Estimates for ideal, clean interfaces

surrogate r2SCAN+rVV10 gives trigonal Ti2O(01-11)/monoclinic NbSb2(20-1) an interface separation energy of 2.4 J m⁻². surrogate r2SCAN+rVV10 predicts that orthorhombic CrB(010)/orthorhombic Pd2B(010) has an interface separation energy of 3.96 J m⁻². surrogate r2SCAN+rVV10 gives orthorhombic V3B4(001)/hexagonal Zr(0001) an interface separation energy of 4.95 J m⁻². surrogate r2SCAN+rVV10 predicts that tetragonal Cr5B3(001)/cubic CuCl(100) (remark: this method failed a lab check: work of separation) has an interface separation energy of 2.81 J m⁻². surrogate r2SCAN+rVV10 predicts that P6/mmm YSi2(10-10) on I-4 ZnIn2Se4(100) (remark: this method failed a lab check: work of separation) has an interface separation energy of 0.7 J m⁻². surrogate r2SCAN+rVV10 gives orthorhombic NiSi(001)/pyroxene-type BiGaO3(001) (remark: this method failed a lab check: work of separation) an interface separation energy of 1.79 J m⁻². surrogate r2SCAN+rVV10 gives orthorhombic Zr2Se(100)/cubic MgAg(100) an interface separation energy of 1.57 J m⁻². surrogate r2SCAN+rVV10 predicts that Pnma Ca2Si(001) on Fddd RuGa2(111) has an interface separation energy of 1.82 J m⁻². surrogate r2SCAN+rVV10 gives Pnma Ir2Si(001) on I41md NbAs(001) an interface separation energy of 4.46 J m⁻². surrogate r2SCAN+rVV10 gives a film of Al3Sc(111) on orthorhombic perovskite-structured LaGaO3(120) (remark: this method failed a lab check: a work of adhesion's change between two substrates) a work of interfacial separation per unit area of 1.57 J m⁻². surrogate r2SCAN+rVV10 predicts that tetragonal ZrO2(001)/rock-salt NaH(100) has an interface separation energy of 0.53 J m⁻². surrogate r2SCAN+rVV10 gives orthorhombic CuSbS2(001)/cubic KCl(100) an interface separation energy of 0.23 J m⁻². surrogate r2SCAN+rVV10 predicts that I4/mmm NbGa3(101) on P42/mnm TiO2(101) (remark: this method failed a lab check: work of separation) has an interface separation energy of 1.52 J m⁻². surrogate r2SCAN+rVV10 gives cubic BeSe(111)A/rhombohedral GeSb2Te4(0001) an interface separation energy of 0.3 J m⁻². surrogate r2SCAN+rVV10 gives cubic TiW(110) [bcc (110)]/hexagonal WC(10-10) an interface separation energy of 6.08 J m⁻². surrogate r2SCAN+rVV10 predicts that orthorhombic V2B3(010)/cubic ZnS(110) (remark: this method failed a lab check: work of separation) has an interface separation energy of 1.96 J m⁻². surrogate r2SCAN+rVV10 gives hexagonal GaN(0001)B/hexagonal MoS2(0001) an interface separation energy of 0.47 J m⁻². surrogate r2SCAN+rVV10 gives a film of Y(0001) on HfO2(100) (polar orthorhombic hafnia type) (remark: this method failed a lab check: a work of adhesion's change between two substrates) a work of interfacial separation per unit area of 2.3 J m⁻². surrogate r2SCAN+rVV10 gives cubic ScPt(110)/rock-salt ThP(100) an interface separation energy of 1.66 J m⁻². surrogate r2SCAN+rVV10 gives tetragonal SnF4(001)/cubic ZnSe(100) an interface separation energy of 0.52 J m⁻². surrogate r2SCAN+rVV10 predicts that cubic SrHg(110)/hexagonal LiO(11-20) (remark: this method failed a lab check: work of separation) has an interface separation energy of 1.71 J m⁻². surrogate r2SCAN+rVV10 predicts that rhombohedral Al2O3(0001)/orthorhombic TlAgTe(100) has an interface separation energy of 1.06 J m⁻². surrogate r2SCAN+rVV10 gives cubic Nb3Sn(100)/cubic LaN(100) (remark: this method failed a lab check: work of separation) an interface separation energy of 2.35 J m⁻². surrogate r2SCAN+rVV10 gives cubic CoSi2(111)/hexagonal Na3As(0001) (remark: this method failed a lab check: work of separation) an interface separation energy of 0.92 J m⁻². surrogate r2SCAN+rVV10 predicts that Pm-3m PdCu3(111) on P63/mmc Hf3Al3C5(0001) has an interface separation energy of 3.53 J m⁻². surrogate r2SCAN+rVV10 gives Fm-3m Ni(110) on P21/c MoO2(010) an interface separation energy of 1.83 J m⁻². surrogate r2SCAN+rVV10 predicts that hexagonal Cr2AlC(0001)/bcc Nb(100) has an interface separation energy of 4.59 J m⁻². surrogate r2SCAN+rVV10 gives P4132 Nb3Al2C(100) on P-3m1 La2O2S(0001) (remark: this method failed a lab check: work of separation) an interface separation energy of 1.49 J m⁻². surrogate r2SCAN+rVV10 gives tetragonal SnF4(001)/ilmenite-type CaSnO3(01-12) an interface separation energy of 0.56 J m⁻². surrogate r2SCAN+rVV10 gives Pm-3m YZn(110) on Fm-3m NdSe(100) an interface separation energy of 1.3 J m⁻². surrogate r2SCAN+rVV10 predicts that hexagonal PdTe(10-11)/tetragonal Rb2HgO2(001) (remark: this method failed a lab check: work of separation) has an interface separation energy of 0.3 J m⁻². surrogate r2SCAN+rVV10 gives cubic FeNi3(111)/monoclinic XeF3(10-1) (remark: this method failed a lab check: work of separation) an interface separation energy of 2.9 J m⁻².